{"formula": "CaW2H6", "sg": "Cc", "xc": "ML-r2SCAN", "cohesive energy [eV/atom]": 3.81}
{"formula": "Ir6GaAu", "sg": "P-6m2", "xc": "ML-r2SCAN", "cohesive energy [eV/atom]": 6.02}
{"formula": "BaNi₂Ir", "sg": "R-3m, rhombohedral", "xc": "ML-r2SCAN", "cohesive energy [eV/atom]": 4.71}
{"formula": "Sn₅Bi₂Te₆Se₃S", "sg": "P-3m1, trigonal", "xc": "ML-r²SCAN+rVV10", "cohesive energy [eV/atom]": 3.20}
{"formula": "Sr₆Ag₂Al", "sg": "Fmmm, orthorhombic", "xc": "ML-r2SCAN", "cohesive energy [eV/atom]": 2.39}
{"formula": "BaSrZnGe", "sg": "F-43m, cubic", "xc": "ML-r2SCAN", "cohesive energy [eV/atom]": 2.72}
{"formula": "Y₂ZnCO₆", "sg": "I4₁/a, tetragonal", "xc": "ML-r2SCAN", "cohesive energy [eV/atom]": 6.21}
{"formula": "Ce₃Rh₂Pd₂Bi₄", "sg": "Cmcm, orthorhombic", "xc": "ML-r²SCAN+rVV10", "cohesive energy [eV/atom]": 4.72}
{"formula": "Sr2IrGe", "sg": "R3m", "xc": "ML-r²SCAN+rVV10", "cohesive energy [eV/atom]": 4.40}
{"formula": "Ba₂Te₃AlSn₄", "sg": "P-4m2, tetragonal", "xc": "ML-r2SCAN", "cohesive energy [eV/atom]": 3.49}
{"formula": "W₂RhGe", "sg": "P6₃/mmc, hexagonal", "xc": "ML-r2SCAN", "cohesive energy [eV/atom]": 6.26}
{"formula": "NaSn₂Bi₃Te₃S₄", "sg": "P2₁/m, monoclinic", "xc": "ML-r²SCAN+rVV10", "cohesive energy [eV/atom]": 3.24}
{"formula": "Ta₂NbAlB₈", "sg": "P6/mmm, hexagonal", "xc": "ML-r2SCAN", "cohesive energy [eV/atom]": 6.82}
{"formula": "La₂MgAg₄Sn₃", "sg": "Cm, monoclinic", "xc": "ML-r2SCAN", "cohesive energy [eV/atom]": 3.55}
{"formula": "Y₃PS₂", "sg": "P-3m1, trigonal", "xc": "ML-r2SCAN", "cohesive energy [eV/atom]": 5.80}
{"formula": "Rb₂Mg₃Mo₆O₁₆", "sg": "P6₃/mmc, hexagonal", "xc": "ML-r2SCAN", "cohesive energy [eV/atom]": 5.50}
{"formula": "Nb₃AuGe₂O₁₁", "sg": "Pc, monoclinic", "xc": "ML-r2SCAN", "cohesive energy [eV/atom]": 5.87}
{"formula": "YbB₁₂", "sg": "Fm-3m, cubic", "xc": "ML-r2SCAN", "cohesive energy [eV/atom]": 6.12}
{"formula": "Na₂₄ZnS₉O₄", "sg": "Cc, monoclinic", "xc": "ML-r2SCAN", "cohesive energy [eV/atom]": 3.01}
{"formula": "LuSc₇O₄", "sg": "R3m, rhombohedral", "xc": "ML-r2SCAN", "cohesive energy [eV/atom]": 5.80}
{"formula": "Sc2RhSe", "sg": "Fm-3m", "xc": "ML-r2SCAN", "cohesive energy [eV/atom]": 5.16}
{"formula": "K2RbGdI6", "sg": "P21/c", "xc": "ML-r2SCAN", "cohesive energy [eV/atom]": 3.04}
{"formula": "Ti₉Mg₃C₂", "sg": "P-3m1, trigonal", "xc": "ML-r2SCAN", "cohesive energy [eV/atom]": 4.73}
{"formula": "Rb₈TeH₃S₂O", "sg": "R-3m, rhombohedral", "xc": "ML-r²SCAN+rVV10", "cohesive energy [eV/atom]": 2.66}